Estimated by a model fitted to DFT

According to ML-HSE06, N on O's site next to Te on O's site in wurtzite ZnO (P63mc) has an E_b for (N_O–Te_O)^••• from N_O^••• + Te_O^× (positive = bound) of 0.96 eV.

At the surrogate HSE06 level, the Bi-Na pair (Bi_Si–Na_i) in Si (silicon) shows an E_b for (Bi_Si–Na_i)^•• from Bi_Si^• + Na_i^• (positive = bound) of -0.34 eV.

At the ML-estimated HSE06 level, the vacancy-Fe pair (Va_O–Fe_i) in alpha-quartz silica (remark: shallow levels aren't counted) shows an E_CBM - E(−/2−) of 0 eV.

At the ML-estimated HSE06 level, Nb on Ga's site next to a vacancy of Ga in InGaZnO4 (P2/m) (an ordered alloy) shows an E_b for Fermi level in the middle of the gap (positive = bound) of 2.3 eV.

According to ML-estimated HSE06, the Si-Sn pair (Si_O–Sn_Ga) in β-gallium oxide has an E_b for (Si_O–Sn_Ga)^••• from Si_O^•• + Sn_Ga^• (positive = bound) of -0.59 eV.

At the ML-predicted HSE06 level, a vacancy of Ga next to interstitial Be in wurtzite GaN (P63mc) shows an E_b for neutral defects (positive = bound) of 7.86 eV.

According to ML-estimated HSE06, the C-Ga pair (C_As–Ga_B) in cubic boron arsenide has an E_b for Fermi level at the valence band maximum (positive = bound) of 0.46 eV.

At the estimated HSE06 level, the Sc-Si pair (Sc_Hf–Si_Hf) in baddeleyite-type hafnium oxide shows an E_b for (Sc_Hf–Si_Hf)′′ from Sc_Hf′ + Si_Hf′ (positive = bound) of 0.07 eV.

At the ML-estimated r2SCAN level, Ga-vacancy-assisted migration of Ga-site Sr in GaP (gallium phosphide) (charge state -4) shows a migration barrier of 2.38 eV.

At the ML-HSE06 level, the Ga-Ti pair (Ga_O–Ti_Al) in corundum (alumina) (remark: shallow levels aren't counted) shows an E(2−/3−) - E_VBM of 7.41 eV.

According to ML-estimated HSE06, the As-Cr pair (As_Si–Cr_C) in 3C-silicon carbide (remark: shallow levels aren't counted) has an E(2+/+) - E_VBM of 0.86 eV.

According to surrogate r2SCAN, Zr-vacancy-assisted migration of Zr-site Nb in ZrO2 (zirconia) (P4_2/nmc, No. 137) (tetragonal, charge state -3) has a migration barrier of 3.4 eV.

According to ML-estimated HSE06, the Zn-Li pair (Zn_Sn–Li_i) in cassiterite (tin dioxide) has an E_b for (Zn_Sn–Li_i)′ from Zn_Sn′′ + Li_i^• (positive = bound) of 1.45 eV.

According to ML-predicted r2SCAN, diffusion of interstitial Fe in HfZrO4 (HZO) (Pc, No. 7) (ordered ferroelectric, charge state 0) has a migration barrier of 1.52 eV.

According to ML-predicted HSE06, the Mg-Zr pair (Mg_Ga–Zr_Ga) in GaAs (gallium arsenide) has an E_b for (Mg_Ga–Zr_Ga)^× from Mg_Ga′ + Zr_Ga^• (positive = bound) of 0.3 eV.

According to ML-predicted HSE06, the Be-Ta pair (Be_Ge–Ta_Ge) in alpha-quartz germanium dioxide (P3_121, No. 152) has an E_b for Fermi level at the host's own trapped hole's level (positive = bound) of 0.13 eV.

At the surrogate HSE06 level, the Si-Sr pair (Si_O–Sr_In) in cubic indium oxide shows an E_b for (Si_O–Sr_In)^• from Si_O^•• + Sr_In′ (positive = bound) of 1.37 eV.